Rough figures, taken from calculations and perturbed at random

crystal  symmetry  system  method  result
monoclinic HfO2  -  N occupying one O site as a nearest neighbour of substitutional Sr on the Hf site  approximate HSE06  binding energy (positive if they attract) (N_O(+1) + Sr_Hf(-2) → N_O–Sr_Hf(-1)) 1.46 eV
HfZrO4  Pc  Sr_Hf-Ta_Hf pair, an ordered alloy  approximate HSE06  binding energy (positive if they attract) (Sr_Hf(-2) + Ta_Hf(0) → Sr_Hf–Ta_Hf(-2)) 0.12 eV